Zr6Al6Ni8Rh9 [P4/m], (121) surface by ML-r2SCAN -> surface energy 2.12 J/m²